Estimates for ideal, clean interfaces

| compound | functional | work of separation [J/m²] |
|---|---|---|
| Im-3m Fe(110) on Fd-3m Ti2C(110) | surrogate r2SCAN+rVV10 | 3.65 |